W in Im-3m, dilute Cu solute / ML-r2SCAN / heat of solution from its element: 1.6 eV